Estimated by a model fitted to DFT

1. cubic Fe (110)/D022 NbGa3 (101) junction: ML-r²SCAN+rVV10 work of separation per unit area 3.78 J m⁻²
2. R-3m Bi4Se3(0001) on Fm-3m NiSi2(110): ML-r²SCAN+rVV10 work of separation per unit area 0.67 J m⁻²
3. WSi-terminated W5Si3 (110) (W5Si3 structure)/Sc (0001) interface: ML-r²SCAN+rVV10 (remark: this method has passed no lab check, and failed one on pairs that react) interface separation energy 3.98 J m⁻²
4. Fd-3m HfMo2(110) on Pnnm CaCl2(110): ML-r²SCAN+rVV10 (remark: this method failed a lab check: work of separation) work of separation per unit area 0.8 J m⁻²